ML estimates:

Formula	Space group	Method	Electron polaron stabilization energy [meV]
KPbSb	P6₃mc, no. 186	ML-r2SCAN	5
Pb7MgZr8O24	P1	ML-r2SCAN	152
CsAgSe	I4/mmm, no. 139	ML-r2SCAN+rVV10 and r2SCAN	20
Ca₆YGa(BO₃)₆	R3̄, no. 148	ML-r2SCAN	183
Dy2O2(CN2)	P-3m1	ML-r2SCAN	147
Ba₅Bi₂O₂	P4/mmm, no. 123	ML-r2SCAN+rVV10 and r2SCAN	26
CuGaSeS	Pmm2, no. 25	ML-r2SCAN	6
V₂O₅	Cm, no. 8	ML-r2SCAN	243